# Predictions of a model fitted to DFT

With ML-r2SCAN, we obtain for C14H10O4 (I-42m, no. 121) (calculated at 300 K) a lattice thermal conductivity κ_pure of isotopically pure material of 2.09 W/m-K. With ML-r2SCAN, we obtain for Al4Mg2Ge5O18 (Cccm, no. 66) an isotopically pure average lattice thermal conductivity at room temperature (r2SCAN, BTE) of 7.3 W/m-K. With ML-r2SCAN, we obtain for Sc2YLaO6 (C2, no. 5) (calculated at 300 K) a lattice thermal conductivity κ_pure of isotopically pure material of 4.2 W/m-K. Calculations on Ga8SrBa3Po8Te8 (P-1, no. 2) (calculated at 300 K) with ML-r2SCAN+rVV10 yield a lattice thermal conductivity κ_pure of isotopically pure material of 0.50 W/m-K. With ML-r2SCAN, we obtain for Ba2YGaS5 (Cmc21) an isotopically pure average lattice thermal conductivity at room temperature (r2SCAN, BTE) of 2.38 W/m-K. Calculations on TiTh4Ge3Se16 (Pnma, no. 62) (calculated at 300 K) with ML-r2SCAN yield a lattice thermal conductivity κ_pure of isotopically pure material of 0.97 W/m-K. With ML-r2SCAN+U, we obtain for RhCrMoO6 (P42nm) (at 300 K) a lattice thermal conductivity κ_pure of isotopically pure material of 19.3 W/m-K. Calculations on HgBa3O4 (R-3c, no. 167) (calculated at 300 K) with ML-r2SCAN yield a lattice thermal conductivity κ_pure of isotopically pure material of 2.30 W/m-K. With ML-r2SCAN+rVV10, we obtain for CrGeTe3 (chromium germanium tritelluride) (R-3, no. 148) (calculated at 300 K) a lattice thermal conductivity κ_pure of isotopically pure material of 8.9 W/m-K. Calculations on MnCs3F6 (P-1, no. 2) (calculated at 300 K) with ML-r2SCAN+U yield a lattice thermal conductivity κ_pure of isotopically pure material of 0.60 W/m-K. With ML-r2SCAN, we obtain for AgCa3O4 (R32, no. 155) an isotopically pure average lattice thermal conductivity at room temperature (r2SCAN, BTE) of 3.7 W/m-K. Calculations on Ba4Sb2Te (I-42d, no. 122) (calculated at 300 K) with ML-r2SCAN yield a lattice thermal conductivity κ_pure of isotopically pure material of 1.11 W/m-K. Calculations on ZnGa2S4 (zinc gallium sulfide) (Cccm, no. 66) (calculated at 300 K) with ML-r2SCAN+rVV10 yield a lattice thermal conductivity κ_pure of isotopically pure material of 10.9 W/m-K. Calculations on Ni4Zr2TiSb4 (I-42m, no. 121) (calculated at 300 K) with ML-r2SCAN yield a lattice thermal conductivity κ_pure of isotopically pure material of 8.9 W/m-K. With ML-r2SCAN+rVV10, we obtain for FeOI (P4/nmm, no. 129) (temperature: 300) an isotopically pure average lattice thermal conductivity at room temperature (r2SCAN, BTE) of 6.1 W/m-K. With ML-r2SCAN, we obtain for Hf21CaBr2N30 (Cm, no. 8) an isotopically pure average lattice thermal conductivity at room temperature (r2SCAN, BTE) of 8.5 W/m-K.